Machine-learning estimates, not calculations

surrogate HSE06 gives the C_Hf-Si_Hf complex in baddeleyite-type HfO2 (remark: shallow levels aren't counted) a transition level above valence band (-4/-5) of 5.4 eV.
ML-predicted HSE06 gives the first-neighbour pair formed by an extra Fe atom between lattice sites and an interstitial Mn atom in monoclinic ZrO2 (remark: shallow levels aren't counted) a +6/+5 charge-state transition energy above the VBM of 1.09 eV.
ML-predicted HSE06 gives the Cr interstitial paired with W on the Hf sublattice at nearest-neighbour distance in Hf0.5Zr0.5O2 in hafnia's polar orthorhombic form, with Hf and Zr in alternate (001) planes (remark: shallow levels aren't counted) a ε(-1/-2) − E_V of 4.72 eV.
ML-estimated HSE06 gives substitutional carbon on the nitrogen sublattice beside barium substituting for aluminum in wurtzite AlN (space group P63mc) (remark: shallow levels aren't counted) a -1/-2 charge-state transition energy above the VBM of 3.52 eV.
estimated HSE06 predicts that the As_Ga-Cl_i pair in β-Ga2O3 (remark: shallow levels aren't counted) has a +3/+2 level relative to the VBM of 2.03 eV.
ML-estimated HSE06 gives C on N's site next to interstitial Cr in beta-Si3N4 (remark: shallow levels aren't counted) a transition level above valence band (+2/+1) of 1.16 eV.
ML-estimated HSE06 predicts that a complex of a Mg_Si substitution and S on the C site in 4H-SiC (space group P63mc) (remark: shallow levels aren't counted) has a thermodynamic charge transition level (+1/0) from the valence band of 0.34 eV.
ML-estimated HSE06 predicts that scandium replacing an aluminum atom paired with a C_i interstitial in α-Al2O3 (space group R-3c) (remark: shallow levels aren't counted) has a (+1/0) level measured from the valence band maximum of 3.78 eV.
surrogate HSE06 predicts that the first-neighbour pair formed by W on the Ga sublattice and Sc on the Ga sublattice in wurtzite GaN (remark: shallow levels aren't counted) has a ε(+2/+1) above the valence band maximum of 1.88 eV.
surrogate HSE06 predicts that La on Sn's site next to interstitial N in rutile SnO2 (space group P42/mnm) (remark: shallow levels aren't counted) has a 0/-1 ionization level above the VBM of 2.5 eV.
ML-predicted HSE06 predicts that a nearest-neighbor pair of a F_i interstitial and a B_Ge substitution in α-Ge (remark: shallow levels aren't counted) has a thermodynamic charge transition level (0/-2) from the valence band of 0.58 eV.
ML-estimated HSE06 gives Cu replacing a Ga atom next to a F interstitial in zinc-blende GaAs (space group F-43m) (remark: shallow levels aren't counted) a ε(0/-1) above the valence band maximum of 0.3 eV.
estimated HSE06 predicts that carbon substituting for germanium paired with fluorine substituting for oxygen in quartz-type GeO2 (remark: shallow levels aren't counted) has a position of the 0/-1 level above the VBM of 4.52 eV.
ML-predicted HSE06 predicts that an extra Si atom between lattice sites as a nearest neighbour of Pd at a site normally held by Si in diamond cubic Si (space group Fd-3m) (remark: shallow levels aren't counted) has a E(+2/+1) − E_VBM of 0.15 eV.
ML-estimated HSE06 predicts that the 1NN complex of Si at a site normally held by Ce with a single O atom replacing Ce in ceria (CeO2) (space group Fm-3m) (remark: shallow levels aren't counted) has a thermodynamic +2/+1 level above the valence band of 1.45 eV.
surrogate HSE06 predicts that nitrogen in place of one sulfur atom beside substitutional gallium on the molybdenum sublattice in bulk 2H-MoS2 (remark: shallow levels aren't counted) has a -1/-2 level relative to the VBM of 0.66 eV.
ML-predicted HSE06 gives Sc substituting for Si with Al on the Si sublattice as its nearest neighbour in Si2N2O (space group Cmc21) (remark: shallow levels aren't counted) a transition level for -1/-2 relative to the VBM of 2.08 eV.
ML-HSE06 gives a defect pair of In incorporated on the Al sublattice and vanadium at an interstitial site in rhombohedral perovskite LaAlO3 (remark: shallow levels aren't counted) a triple donor level (2+/3+) above E_v of 2.27 eV.
ML-estimated HSE06 gives Y on the La sublattice with one C atom in an interstitial position as its nearest neighbour in hexagonal La2O3 (space group P-3m1) (remark: shallow levels aren't counted) a thermodynamic charge transition level (+4/+2) from the valence band of 2.92 eV.
ML-HSE06 predicts that the Be_O-Re_Be complex in wurtzite BeO (remark: shallow levels aren't counted) has a thermodynamic charge transition level (+1/0) from the valence band of 4.79 eV.
ML-predicted hybrid DFT (HSE06) predicts that Fe on Zn's site next to interstitial vanadium (V, which isn't a vacancy) in wurtzite ZnO (space group P63mc) (remark: shallow levels aren't counted) has a (2+/1+) double donor level above the valence band of 1.76 eV.
ML-predicted HSE06 gives a complex of a Mo atom occupying an In site and S on the O site in bixbyite In2O3 (remark: shallow levels aren't counted) a thermodynamic +5/+3 level above the valence band of 0.69 eV.
ML-estimated HSE06 predicts that the nearest-neighbour configuration of the Sc_B substitutional defect and Ag on the B sublattice in cubic BN (remark: shallow levels aren't counted) has a ε(0/-1) above the valence band maximum of 1.77 eV.
ML-estimated HSE06 predicts that N on O's site next to P on O's site in rock-salt MgO (remark: shallow levels aren't counted) has a transition level above valence band (+1/0) of 2.42 eV.
ML-predicted HSE06 gives B on Y's site next to interstitial H in C-type Y2O3 (remark: shallow levels aren't counted) a E(+1/-1) − E_VBM of 3.62 eV.
estimated HSE06 predicts that one P atom in place of a host O atom immediately neighbouring an empty O lattice site in alpha-quartz SiO2 (space group P3221) (remark: shallow levels aren't counted) has a thermodynamic charge transition level (+2/+1) from the valence band of 1.32 eV.
surrogate HSE06 predicts that Cu on Ca's site next to interstitial F in cubic CaF2 (remark: shallow levels aren't counted) has a transition level above valence band (+1/0) of 1.29 eV.
ML-predicted HSE06 gives substitutional lanthanum on the zirconium sublattice paired with an oxygen vacancy in ZrSiO4 (space group I41/amd) (remark: shallow levels aren't counted) an energy of the +1/-1 transition above the valence band top of 3.76 eV.
surrogate HSE06 predicts that a nearest-neighbor pair of substitutional Ti on the Ga sublattice and Si in place of one O atom in crystalline InGaZnO4, with Ga and Zn ordered in rows (remark: shallow levels aren't counted) has a transition level for +3/+1 relative to the VBM of 1.53 eV.
ML-predicted HSE06 predicts that a nearest-neighbor pair of substitutional Se on the Si sublattice and As in place of one Ge atom in SiGe, ordered as zinc blende (the real alloy is random) (remark: shallow levels aren't counted) has a (+1/0) level measured from the valence band maximum of 0.92 eV.
estimated HSE06 gives Be on W's site next to Te on S's site in bulk 2H-WS2 (remark: shallow levels aren't counted) a -1/-2 charge-state transition energy above the VBM of 0.85 eV.